Estimates only: a machine-learned model predicted what each named method would give, and no value below is a calculation or measurement. Some random noise has been added.

The segregation energy per atom (most stable interface position minus a position inside the semiconductor) that surrogate r2SCAN meta-GGA assigns to copper at an interstitial site at the interface of ScNi on Si(001) (remark: an idealized interface) is -2.8 eV.
For a system consisting of a nearest-neighbor P_Al–F_i pair in θ-Al2O3, the surrogate HSE06 hybrid DFT pair binding energy (positive = bound) for neutral pair from neutral constituents is about 5.3 eV.
Within surrogate r2SCAN meta-GGA, the segregation energy (final minus initial energy as the dopant leaves the semiconductor interior for the best interface site) for the zinc interstitial at the interface of SiGe(110) with an overlayer of Ca (remark: an idealized interface) comes to about -1.7 eV.
Turning to the TiAl(101)/Ti-ended 211 MAX-structured Ti2SnC(0001) boundary decorated with boron at a dose of 1.2e15 cm^-2 (remark: not checked against measurements), the surrogate r2SCAN meta-GGA work of separation (relaxed, with the impurity staying on whichever surface gives the lower energy) amounts to 4.2 J m-2.
In the case of carbon on a host lattice site placed at the IrSn2 (relaxed from COD 9009019)-on-Si(110) interface (remark: an idealized interface), the segregation energy per dopant atom from surrogate r2SCAN meta-GGA is -1.30 eV.
Density functional theory with surrogate r2SCAN meta-GGA puts the film-substrate work of separation (including relaxation, with the impurity remaining on the surface where it is more stable) for the Rh(111)/FeB-structured TiSi(110) stack with 4.5 fluorine atoms per square nanometre between the layers (remark: not checked against measurements) at about 2.8 J m-2.
The entry for the Re(0001)/zircon-structured YVO4(100) interface after the addition of 7.9 boron atoms per square nanometre (remark: this method failed a lab check: a work of adhesion's change between two substrates) records the surrogate r2SCAN+rVV10 interfacial work of separation as 0.87 J m-2.
We consider a substitutional selenium atom located at the SiGe(001)/NiSi2 boundary (remark: an idealized interface), for which the surrogate r2SCAN meta-GGA segregation energy (energy change on moving the dopant from inside the semiconductor to its most stable interface site) is about -1.34 eV.
The segregation energy per atom (most stable interface position minus a position inside the semiconductor) for the Mn_i defect at an interface site in the TiIr (relaxed from COD 1523519)/Ge(001) stack (remark: an idealized interface), according to surrogate r2SCAN meta-GGA, is about -1.82 eV.
Surrogate r2SCAN meta-GGA | the Fe_i defect at the plane of contact between ZrSi2 and Ge(110) (remark: an idealized interface) | solute segregation energy (energy with the dopant at its preferred interface site less that with it in the semiconductor) | about -3.89 eV
Note on Ti-ended tetragonal perovskite-structured PbTiO3(100) coated with Co(0001), with 13.8 atoms/nm² of aluminum at the boundary (remark: not checked against measurements): relaxed work of separation (impurity left on the energetically preferred surface) with surrogate r2SCAN meta-GGA is 1.3 J m-2.
[surrogate HSE06 hybrid DFT] The binding energy Eb (positive = bound) for neutral defects for a defect pair of an interstitial Cu atom and a substitutional Sc impurity (Cu_i–Sc_Si) in diamond cubic Si (Fd-3m, #227) is 2.9 eV.
Here the binding energy of the complex for neutral pair from neutral constituents (energy cost of separating the pair) for the As_N–Al_i center in wurtzite gallium nitride is given by surrogate HSE06 hybrid DFT as about 0.83 eV.
System: interstitial platinum at the buried interface of HfH2-covered Si(001) (remark: an idealized interface); functional: surrogate r2SCAN meta-GGA; segregation energy (minimum dopant energy over interface sites minus its energy within the semiconductor): -2.2 eV.
In this work, the film-substrate work of separation (including relaxation, with the impurity remaining on the surface where it is more stable) for a layer of NiAl(110) on a substrate of N-ended TaN(10-12) (tungsten carbide type) with 5.8 atoms of fluorine per square nanometre sandwiched between them (remark: not checked against measurements) at the surrogate r2SCAN meta-GGA level is about 0.4 J m-2.
